Surrogate-model predictions

We ran surrogate HSE on Mo on Hf's site next to interstitial vanadium (V, which isn't a vacancy) in monoclinic HfO2 in P21/c (remark: shallow levels aren't counted) and found that its charge-state transition level (3-/2-) referenced to the VBM is 5.41 eV.